Neither calculated nor measured, every value below is a machine-learned model's estimate of what the named method would find. Some random noise has been added.

Density functional theory with estimated r2SCAN+rVV10 puts the relaxed separation work (lower of the values for leaving the impurity on the film or on the substrate) for rock salt-type HfC(001) coated with La(111), with an amount of O equivalent to 1.29 ML at the boundary (remark: this method has passed no lab check, and failed one on pairs that react) at 1.8 J/m2.
In estimated r2SCAN+rVV10, the interfacial work of separation (both surfaces relaxed, impurity retained by the one that binds it more strongly) associated with the Sn(100)/TaSi2(10-11) (C40 structure) interface with 8.1 Cr atoms per square nanometre (remark: this method has passed no lab check, and failed one on pairs that react) is about 2.32 J/m².
Q: What is the estimated r2SCAN relaxed adhesion energy (work per area to split the interface, minimized over which surface keeps the impurity) for an overlayer of Ag(111) on IrO2(110) (rutile structure) with 4.3 Mg atoms per square nanometre at the buried interface (remark: not checked against measurements)? A: 1.1 J/m2.
The table lists the estimated r2SCAN+rVV10 relaxed work of separation (impurity left on the energetically preferred surface) for TiN(001) deposited over 8.8e14 H atoms per square centimetre on BaO-ended BaTiO3(001) (cubic perovskite structure) (remark: this method failed a lab check: a work of adhesion's change between two substrates) as about 0.67 J/m2.
The estimated r2SCAN+rVV10 relaxed work of separation for N-ended antiperovskite-type Ti3AlN(001) covered first with a sheet density of 9.6e14 C atoms per cm² and then with Ba(110) (remark: this method has passed no lab check, and failed one on pairs that react) is 2.2 J/m2.
At the estimated r2SCAN+rVV10 level, the relaxed work of separation (impurity left on the energetically preferred surface) for Cu(001) on SiO2(101) (α-cristobalite structure) with 8.6 atoms of N per square nanometre trapped beneath the film (remark: this method failed a lab check: a work of adhesion's change between two substrates) is 0.37 J/m².
Going by estimated r2SCAN, the relaxed interfacial work of separation for Au(001) on MgGa2O4(001) (spinel structure) with O impurities at 4.3e14 cm⁻² trapped beneath the film (remark: not checked against measurements) should be 0.4 J/m2.
Note on the Mg(0001)/bixbyite-type Sc2O3(110) interface with O at a coverage of 1.13 ML (remark: this method failed a lab check: a work of adhesion's change between two substrates): impurity-modified work of separation with estimated r2SCAN+rVV10 is 1.6 J/m².
Property: relaxed work of separation (cost per unit area of detaching the film, with the impurity on the more favourable face); system: the Cu(001)/FeSi-type CoSi(110) junction incorporating 7.4 atoms/nm² of H (remark: this method has passed no lab check, and failed one on pairs that react); estimated r2SCAN+rVV10 value: 2.66 J/m2.
In the estimated r2SCAN+rVV10 description of an interface holding H at 2.1 atoms per nm² between CuZn(110) and Mg-ended KMgF3(001) (cubic perovskite structure) (remark: this method failed a lab check: a work of adhesion's change between two substrates), the relaxed film-substrate work of separation is about 0.6 J/m².
